Approximate values from a learned model (not calculations):

ML-HSE06 with spin–orbit coupling run on GaAs/Ga0.25Al0.75Sb heterojunction, coherently strained to (001)-oriented In0.875Al0.125As (remark: this method failed a lab check) finished: band offset VBM(GaAs) − VBM(Al0.75Ga0.25Sb) = -0.08 eV
ML-HSE06 with spin–orbit coupling run on In0.5625Ga0.4375As0.0625Sb0.9375/Al0.375In0.625As heterojunction, coherently strained to (001)-oriented In0.875Al0.125As (remark: this method failed a lab check) finished: band offset VBM(In0.5625Ga0.4375As0.0625Sb0.9375) − VBM(In0.625Al0.375As) = 0.96 eV
ML-DFT (r2SCAN) run on Al4 C3 Mo1 (space group #156) finished: estimated bandgap = 0.00 eV
ML-HSE06 with spin–orbit coupling run on Ge/Si0.59375Ge0.40625 on Si0.5Ge0.5(110) (remark: this method failed a lab check) finished: band offset CBM(Si0.59375Ge0.40625) − CBM(Ge) = -0.14 eV
ML-r²SCAN+rVV10 run on O8 Sb1 Tl1 W2 (space group #2) finished: bulk modulus = 40.7 GPa
ML-DFT (r2SCAN) run on B1 Nb1 Ta2 W6 (space group #123), neutral point defect Vac_{W}, W-rich conditions finished: E_form = 3.22 eV
ML-r²SCAN, without spin-orbit coupling, over all directions run on Ga4 Ge1 O4 (space group #205) finished: CBM effective mass = 0.248 m₀
ML-r²SCAN+rVV10 with HSE06 band edges run on Al(111) deposited on Na3P(0001) (remark: this method failed a lab check) finished: Schottky barrier to the conduction band = 0.07 eV